Within an ML model of a dielectric-dependent hybrid+SOC, La0.5Y0.5InO3/Ba0.5Ca0.5Sn0.75Ti0.25O3 on LaScO3(001) (remark: this method failed a lab check) is found to have an Ec(second layer) - Ec(first layer) of -0.60 eV. Within an ML model of a dielectric-dependent hybrid+SOC, SrₓCa₁₋ₓSnO₃ (x = 0.5)/BaₓPb₁₋ₓSnO₃ (x = 0.5), strained to NdScO₃ (001) (remark: this method failed a lab check) is found to have an Ec(second layer) - Ec(first layer) of -0.68 eV.